Note: every value here is a machine-learned estimate of the named method's result; none was calculated or measured. Some random noise has been added.

In the estimated r²SCAN description of ZrO₂ (001) (baddeleyite type) coated with Bi (0001), with S at an areal density of 3.7 nm^-2 at the boundary (remark: not checked against measurements), the relaxed separation work (lower of the values for leaving the impurity on the film or on the substrate) is 0.2 J m⁻².
The short answer is that the estimated r2SCAN+rVV10 work of separation (relaxed, with the impurity staying on whichever surface gives the lower energy) for the Cu (111)-on-paratellurite-structured TeO₂ (101) interface carrying 5.8e14 atoms/cm² of B (remark: this method failed a lab check: a work of adhesion's change between two substrates) is 0.5 J m⁻².
Estimated r2SCAN+rVV10 puts the work of adhesion (energy per area to part the interface into relaxed surfaces, leaving the impurity where the energy is lower) for the Cu (111)/Ti-ended Mn5Si3-structured Ti₅Si₃ (101̄1) junction incorporating 5.7e14 atoms/cm² of N (remark: this method has passed no lab check, and failed one on pairs that react) at 2.1 J m⁻².
The estimated r²SCAN data give the segregation energy (negative when the best interface site is more stable than a site inside the semiconductor) for interstitial Cr placed at the TaB-on-Si (110) interface (remark: an idealized interface) as -1.76 eV.
Estimated minimum segregation energy (interface minus semiconductor interior, at the most favourable site) for an interstitial Sc atom where NiP meets Si (110) (remark: an idealized interface) (estimated r²SCAN): -2.7 eV.
The predicted pairing energy (isolated defects minus complex) for neutral defects for a substitutional C impurity at the Ge site paired with a substitutional Pt impurity at the Si site in zincblende SiGe (ordered alloy), using estimated HSE, is 0.43 eV.
For the Ir (111)/BaO-ended cubic perovskite-structured BaSnO₃ (001) interface after the addition of S at 0.81 monolayer coverage (remark: not checked against measurements), the estimated r²SCAN relaxed adhesion energy (work per area to split the interface, minimized over which surface keeps the impurity) is about 0.4 J m⁻².
With exchange and correlation described by estimated r2SCAN+rVV10, the interfacial work of separation (both surfaces relaxed, impurity retained by the one that binds it more strongly) for Co (0001) on B-type pentoxide-structured Ta₂O₅ (100) with 1/2 ML of Cl trapped beneath the film (remark: this method failed a lab check: a work of adhesion's change between two substrates) is about 0.4 J m⁻².
Modelling Ta (110) on rock salt-structured ZrN (001) with N at an areal density of 6.7 nm^-2 trapped beneath the film (remark: this method has passed no lab check, and failed one on pairs that react) with estimated r2SCAN+rVV10, one finds that the work of adhesion (energy per area to part the interface into relaxed surfaces, leaving the impurity where the energy is lower) is 2.5 J m⁻².
Note that the estimated HSE E_bind (neutral pair from neutral constituents, positive means attraction) for the C(i)–Be(Ge) pair in zinc blende SiGe (an ordered alloy) is 2.36 eV.
The estimated r2SCAN+rVV10 number for the relaxed work of separation (impurity left on the energetically preferred surface) of the Au (001)/rock salt-structured TiN (001) boundary decorated with N at 1/3 monolayer coverage (remark: this method has passed no lab check, and failed one on pairs that react) is 1.39 J m⁻².
For Ca at a substitutional site next to Ni at a substitutional site in Si, we find the estimated HSE binding energy of the complex for neutral defects (energy released on pairing) to be about 2.0 eV.
